Estimated by a model fitted to DFT

| crystal | theory | remark | W$_{sep}$ [J/m2] |
|---|---|---|---|
| BaNbO$_{3}$(111) grown on BaZrO$_{3}$(100) | estimated r²SCAN+rVV10 | this method failed a lab check: work of separation | 1.7 |
| RbCl(100) grown on Ga$_{2}$Se$_{3}$(010) | estimated r²SCAN+rVV10 | - | 0.3 |
| hexagonal CdSe(10$\bar{1}$0) grown on SrCaSi(001) | estimated r²SCAN+rVV10 | - | 1.2 |
| CoB(001) grown on As$_{2}$Te$_{3}$(100) | estimated r²SCAN+rVV10 | this method failed a lab check: work of separation | 1.7 |
| RuAl(100) grown on Ta$_{6}$S(100) | estimated r²SCAN+rVV10 | - | 5.6 |
| Mo(110) grown on Pt$_{3}$Si(10$\bar{1}$) | estimated r²SCAN+rVV10 | - | 4.2 |
| Cu$_{3}$Au(111) grown on TaRu(110) | estimated r²SCAN+rVV10 | - | 3.8 |
| P4/mmm CuAu(110) on Pnnm OsSb2(010) | estimated r²SCAN+rVV10 | this method failed a lab check: work of separation | 1.7 |